compound  symmetry  case  theory  remark  result
Ni(111) on Sc2Si2O7(110) (thortveitite structure)  -  -  ML-r2SCAN+rVV10 with HSE06 band edges  -  n-SBH 2.1 eV
SnO2(100)/Nd2O3(0001)  -  -  ML-r2SCAN+rVV10 with HSE06 band edges  4f levels left out  valence band offset of SnO2 with respect to Nd2O3 -0.9 eV
a-Ge20Si69Se11  -  -  ML-r2SCAN+rVV10  a learned potential made the glass  formation energy per atom 0.1 eV atom⁻¹
Zr2Fe3CoSi3Ni19  P-1  -  ML-r²SCAN  -  G 87 GPa
LaCuAsP  I4/mmm  neutral La vacancy, La-rich  ML-r²SCAN  -  ΔEf 5.7 eV
Pu2Co2Pd2GaAl  P-4m2  -  ML-r²SCAN  -  G 39 GPa
BaLaZn2  Fm-3m  -  ML-r²SCAN  -  formation energy per atom -0.2 eV atom⁻¹
Sr2YMnO5 (strontium yttrium manganese oxide)  Cmcm  (010) surface  ML-r2SCAN+D4  -  VBM depth below vacuum 3.1 eV
La-Re-Pb compound La5RePb3  P63/mcm  -  ML-r²SCAN  -  G 23 GPa
Ti8C5(01-12) on top of CaSc2O4(100)  -  -  ML-r2SCAN+rVV10 with HSE06 band edges  this method failed a lab check  n-SBH 1.3 eV
a-SiO2/a-HfO2 interface with Dy–Ti oxide interlayer (cation ratio 50:50)  -  -  ML-r²SCAN  a learned potential made the glass; this method failed a lab check; the HfO2 is largely crystalline  shift in threshold voltage -0.19 V
Zr  P63/mmc  dilute Ge solute  ML-r²SCAN  -  dissolution energy from the elemental solute -1.1 eV